Approximate values from a learned model for known or invented materials:

ML-r2SCAN+rVV10 predicts that Fe(110)/TaN-terminated Ta2N(10−11) (ε-Fe2N structure) (remark: this method failed a lab check) has an interfacial cleavage energy of 3.47 J m⁻². ML-r2SCAN+rVV10 predicts that Ni(001)/V-terminated SrVO3(001) (cubic perovskite structure) (remark: this method failed a lab check) has an interfacial cleavage energy of 2.31 J m⁻². ML-r2SCAN+rVV10 gives Sr(001)/B-terminated NbB2(0001) (aluminium diboride structure) (remark: this method failed a lab check) an interfacial cleavage energy of 2.71 J m⁻². ML-r2SCAN+rVV10 predicts that Ca(001)/CaO(001) (rock salt structure) (remark: this method failed a lab check) has an interfacial cleavage energy of 0.52 J m⁻². ML-r2SCAN+rVV10 gives Co(0001)/Zr-terminated ZrB2(0001) (aluminium diboride structure) (remark: this method failed a lab check) an interfacial cleavage energy of 4.75 J m⁻². ML-r2SCAN+rVV10 gives Au(111)/GeO2(101) (rutile structure) (remark: this method failed a lab check) an interfacial cleavage energy of 0.77 J m⁻². ML-r2SCAN+rVV10 predicts that Pt(111)/Ta-terminated TaN(10−11) (tungsten carbide structure) (remark: this method failed a lab check) has an interfacial cleavage energy of 5.44 J m⁻². ML-r2SCAN+rVV10 predicts that Ti(0001)/Si3N4(0001) (α-silicon nitride structure) (remark: this method failed a lab check) has an interfacial cleavage energy of 4.14 J m⁻². ML-r2SCAN+rVV10 predicts that In(101) on BaF2(110) (fluorite structure) (remark: this method failed a lab check) has an interfacial cleavage energy of 0.35 J m⁻². ML-r2SCAN+rVV10 gives Rh(111)/Ta-terminated Ta2N(10−11) (ε-Fe2N structure) (remark: this method failed a lab check) an interfacial cleavage energy of 5.71 J m⁻². ML-r2SCAN+rVV10 predicts that Au(111)/LiF(001) (rock salt structure) (remark: this method failed a lab check) has an interfacial cleavage energy of 0.40 J m⁻². ML-r2SCAN+rVV10 gives Re(0001)/NiSi2(110) (fluorite structure) (remark: this method failed a lab check) an interfacial cleavage energy of 4.20 J m⁻².